Crystal  Functional  Density [g/cm³]
SiO2–MgO–Y2O3 glass (49.7 mol% SiO2, 48.7 mol% MgO, 1.5 mol% Y2O3)  an ML model of a learned potential  2.7
amorphous Si97Sc3 oxynitride with 12% N  an ML model of a learned potential  2.4
amorphous Ge44Se47S9  an ML model of a learned potential  4.4
amorphous Ti37Ge32Mg31 oxide  an ML model of a learned potential  3.8
Si0.84Y0.16O1.23N0.46 glass  an ML model of a learned potential  3.0
Al0.46Si0.33Ta0.13Sc0.08O1.64N0.1 glass  an ML model of a learned potential  3.5
amorphous Y45Si32Sr23 oxynitride with 12% N  an ML model of a learned potential  4.3
amorphous Sn32Si15Se35Te18  an ML model of a learned potential  4.8
Mg0.55Si0.28Ta0.17O1.06N0.32 glass  an ML model of a learned potential  4.2
Ge8Sb10Te64Se18 glass (at.%)  an ML model of a learned potential  5.5
Ga20Ge16Te64 glass (at.%)  an ML model of a learned potential  5.2
Si0.77Sc0.11Ti0.07Mg0.05O1.31N0.39 glass  an ML model of a learned potential  2.7